Estimates for ideal, clean interfaces

P-3m1 ZrTe2(0001) on Cmcm Y3Ge4(001) | ML-r2SCAN+rVV10 | work of interfacial separation 0.93 J/m2
tetragonal NbP(001) on a rhombohedral IrF$_3$(10$\bar{1}$4) substrate | ML-r2SCAN+rVV10 (remark: this method failed a lab check: work of separation) | work of interfacial separation 4.23 J/m2